monoclinic Tl4GeSe4 [No. 15] by ML-r2SCAN+rVV10 => energy separation to the next conduction band 0.19 eV
ScMn2Ge2 [I4/mmm] by ML-r2SCAN => logarithmic derivative of the magnetic moment with respect to volume 0.95
triclinic Mo7Al5Mg20S44 [No. 2] by ML-r2SCAN => spin polarization at EF 99 %
tetragonal ordered Hf0.5Zr0.5O2 [No. 88] by ML-r2SCAN => average energy of the polar longitudinal-optic modes 61.3 meV
Na2FeCrO4 [P2/m] by ML-r2SCAN+U shifted to the HSE06 gap => Δn at 589 nm 0.216
orthorhombic B24IrRu [No. 44] by ML-r2SCAN => largest local moment 0.346 μ_B
hexagonal V6Hf4Te5P4S12 [No. 193] by ML-r2SCAN => largest frequency gap in the phonon band structure 37 cm-1
Ca3Mg3RhGa2 [P-62m] by ML-r2SCAN => electrical resistivity times electron mean free path (ρ·λ) for transport along the best axis 12.3 ×10⁻¹⁶ Ω m²
orthorhombic ordered Sr2NdGaSe0.625S4.375 [No. 36] by ML-r2SCAN+rVV10 => largest frequency gap in the phonon band structure 22 cm-1
Sr6TaTiSnPd9 [Pmc21] by ML-r2SCAN => spectral width of the indefinite-permittivity range 0.000 eV
AgPd2O3 [P-3m1] by ML-r2SCAN + spin-orbit coupling => Eg (r2SCAN+SOC) 0.30 eV
hexagonal Au2Fe3Ca [No. 191] by ML-r2SCAN => net magnetization 0.877 T
monoclinic Cu2Y3Si4 [No. 12] by ML-r2SCAN => imaginary part of the interband dielectric function at 1.5 eV 19.0
(111)-oriented cubic TiTa surface [No. 221] by ML-r2SCAN => mean in-plane tensile surface stress 1.64 N/m
tetragonal Pd20Zn27Sc3Hf2 [No. 141] by ML-r2SCAN => ρλ 20.5 ×10⁻¹⁶ Ω m²
orthorhombic Ni3MnSb2As2 [No. 59] by ML-r2SCAN => D(EF) 0.490 per eV per atom